ML estimates for materials that may not exist:

ML-r2SCAN run on a-Ti14Sb11Te75 (remark: a learned potential made the glass) finished: static dielectric constant = 35
ML-HSE06 run on monoclinic KSbS3 (No. 14) finished: estimated band gap = 2.6 eV